Output of a DFT surrogate for real and hypothetical materials

When a-As34Sb6Te60 (at.%) is calculated with an ML model of a learned potential, the mass density is 5.57 g/cc. We ran an ML model of a learned potential on amorphous Si57Ta23La15Y5 oxide and found that its mass density is 4.24 g/cc.